Machine-learning estimates, not calculations

estimated r2SCAN+rVV10 gives the BaBr<sub>2</sub> (100)/KHgF<sub>3</sub> (100) interface a work of separation of 1.06 J/m².
estimated r2SCAN+rVV10 gives the ZrB<sub>2</sub> (0001)/SrMg (100) interface a work of separation of 3.38 J/m².
estimated r2SCAN+rVV10 predicts that the Cr<sub>2</sub>AlC (0001)/InGaAs<sub>2</sub> (100) [zincblende (110)] interface (remark: this method failed a lab check: work of separation) has a work of separation of 2.93 J/m².
estimated r2SCAN+rVV10 predicts that Pm-3m PdCu3(110) on Pna21 LiB3O5(100) (remark: this method failed a lab check: work of separation) has a work of separation of 0.8 J/m².
estimated r2SCAN+rVV10 gives the AlB<sub>2</sub> (0001)/TbZn (111) interface a work of separation of 3.49 J/m².
estimated r2SCAN+rVV10 predicts that I4/mmm Mn2Au(110) on Pm-3m CuAu3(111) has a work of separation of 2.61 J/m².
estimated r2SCAN+rVV10 gives the PtGe<sub>2</sub> (110)/Sr<sub>2</sub>SnS<sub>4</sub> (100) interface (remark: this method failed a lab check: work of separation) a work of separation of 0.56 J/m².
estimated r2SCAN+rVV10 gives Fm-3m HoS(100) on I4/mcm CuAl2(101) a work of separation of 1.44 J/m².
estimated r2SCAN+rVV10 predicts that a film of Li(110) on LiCoO2(0001) (remark: this method failed a lab check: work of separation) has a work of separation of 1.62 J/m².
estimated r2SCAN+rVV10 gives the TaO<sub>2</sub> (110)/Ru (0001) interface a work of separation of 2.15 J/m².
estimated r2SCAN+rVV10 predicts that the RuAl (111)/CoSi<sub>2</sub> (111) interface has a work of separation of 4.72 J/m².
estimated r2SCAN+rVV10 gives the MgBe<sub>2</sub>N<sub>2</sub> (10-11)/NaBr (100) interface a work of separation of 0.3 J/m².
estimated r2SCAN+rVV10 predicts that the RhSi (110)/TaN (10-10) [P-62m] interface has a work of separation of 3.27 J/m².
estimated r2SCAN+rVV10 gives the YPd<sub>3</sub> (111)/Pd<sub>2</sub>Si (0001) interface a work of separation of 3.03 J/m².
estimated r2SCAN+rVV10 predicts that P63/m Nb3Se4(10-10) on P-31m Ta2N(10-10) has a work of separation of 1.98 J/m².
estimated r2SCAN+rVV10 gives Pm-3n Nb3Au(110) on Pm-3m ThTe(110) a work of separation of 2.63 J/m².
estimated r2SCAN+rVV10 gives the NbSe<sub>3</sub> (10-1)/PtCoO<sub>2</sub> (01-12) interface a work of separation of 0.63 J/m².
estimated r2SCAN+rVV10 predicts that Ia-3 Dy2O3(110) on P-43m Cu3NbS4(110) has a work of separation of 0.97 J/m².
estimated r2SCAN+rVV10 predicts that the ZrRh<sub>3</sub> (100)/ZnIn<sub>2</sub>Se<sub>4</sub> (100) interface (remark: this method failed a lab check: work of separation) has a work of separation of 2.39 J/m².
estimated r2SCAN+rVV10 gives the HgPo (110)/TaSe<sub>3</sub> (10-1) interface a work of separation of 0.34 J/m².
estimated r2SCAN+rVV10 gives the Rb<sub>3</sub>AuO (110)/ZnSe (110) interface a work of separation of 0.68 J/m².
estimated r2SCAN+rVV10 predicts that the Zr<sub>3</sub>AlN (010)/Ti<sub>3</sub>Al (20-21) interface has a work of separation of 3.74 J/m².
estimated r2SCAN+rVV10 predicts that zinc blende-structured BN (110) covered by AgMg (110) (remark: this method failed its lab check) has a work of separation of 0.99 J/m².
estimated r2SCAN+rVV10 gives Pm-3m LuMg(110) on R-3m MgB9N(10-11) (remark: this method failed a lab check: work of separation) a work of separation of 3.5 J/m².